Mn8FeGe5 in I-4 was studied in ML-r2SCAN, where its predicted bandgap equals 0.00 eV.
the SrSnO3–LaScO3 heterointerface on BiScO3(001) was studied in an ML model of a dielectric-dependent hybrid+SOC (remark: this method failed a lab check), where its ΔE_v (first layer relative to the second layer) equals -0.67 eV.
Sn2GeO4 in P21/c was studied in ML-r²SCAN+rVV10, where its hole effective mass equals 1.35 m₀.
the Ga0.3125In0.6875P–In0.125Al0.875As0.4375P0.5625 heterointerface on In0.25Al0.75P(001) was studied in ML-HSE06+SOC (remark: this method failed a lab check), where its ΔE_v (first layer relative to the second layer) equals 0.36 eV.